Machine-learning estimates for real and hypothetical materials.

ML-HSE06 predicts that C2Ca3Fe3O14Sb [P321] has an estimated VBM–CBM gap of 3.88 eV.